Estimated by a model fitted to DFT

ML-HSE gives a complex of Si at the F position and a Cl interstitial in cubic calcium fluoride a binding energy (positive if they attract) (Si_F(+2) + Cl_i(0) → Si_F–Cl_i(+2)) of 3.38 eV.
ML-estimated HSE predicts that C on O's site next to Nb on Ti's site in rutile TiO2 [P42/mnm] has a binding energy (positive if they attract) (C_O(-2) + Nb_Ti(+1) → C_O–Nb_Ti(-1)) of 0.3 eV.
estimated HSE predicts that S on Ge's site next to interstitial Ni in diamond-cubic Ge [Fd-3m] has a binding energy (positive if they attract) (S_Ge(0) + Ni_i(0) → S_Ge–Ni_i(0)) of 0.46 eV.
estimated HSE predicts that a complex of B at the Mg position and a vanadium interstitial in B1 magnesium oxide (remark: shallow levels aren't counted) has a transition level below conduction band (+2/+1) of 1.9 eV.
ML-estimated HSE predicts that Hf on Zn's site next to Ta on In's site in InGaZnO4 [P2/m] (an ordered alloy) has a binding energy (positive if they attract) (between neutral defects) of -0.82 eV.
surrogate HSE gives Sn on Al's site next to interstitial vanadium (V, which isn't a vacancy) in wurtzite AlN [P63mc] (remark: shallow levels aren't counted) a transition level above valence band (+3/+2) of 1.95 eV.
ML-HSE gives As on O's site next to Y on Hf's site in monoclinic HfO2 [P21/c] a binding energy (positive if they attract) (between neutral defects) of 2.42 eV.
ML-predicted HSE predicts that a complex of As at the P position and Cd at the In position in zinc-blende indium phosphide has a binding energy (positive if they attract) (As_P(0) + Cd_In(-1) → As_P–Cd_In(-1)) of 0.01 eV.
estimated HSE predicts that a complex of a Cr interstitial and a H interstitial in silicon-I has a binding energy (positive if they attract) (Fermi level at mid-gap) of 1.16 eV.
ML-predicted HSE gives Se on W's site next to Si on W's site in 2H-WSe2 [P63/mmc] a binding energy (positive if they attract) (Se_W(0) + Si_W(-1) → Se_W–Si_W(-1)) of 0.21 eV.
ML-predicted HSE gives Mg on B's site next to Sc on B's site in BN [F-43m] a binding energy (positive if they attract) (Mg_B(0) + Sc_B(0) → Mg_B–Sc_B(0)) of 0.42 eV.
ML-predicted HSE predicts that a complex of C at the Si position and a Cu interstitial in zinc-blende SiGe (an ordered alloy) has a binding energy (positive if they attract) (C_Si(0) + Cu_i(+1) → C_Si–Cu_i(+1)) of 0.21 eV.
estimated HSE gives a complex of Be at the Si position and Y at the Hf position in zircon-type hafnium silicate a binding energy (positive if they attract) (Fermi level at the conduction band's bottom) of -0.73 eV.
ML-estimated HSE gives a complex of O at the N position and a Be interstitial in hexagonal gallium nitride a binding energy (positive if they attract) (between neutral defects) of 0.04 eV.
ML-HSE predicts that a complex of Re at the Mo position and a Ni interstitial in molybdenite (molybdenum disulfide) [P6_3/mmc] has a binding energy (positive if they attract) (Re_Mo(0) + Ni_i(0) → Re_Mo–Ni_i(0)) of 0.09 eV.
ML-r²SCAN predicts that Ti hopping between interstitial positions in rhombohedral yttrium oxyfluoride [R-3m] (4+ charge state) has a migration barrier of 1.96 eV.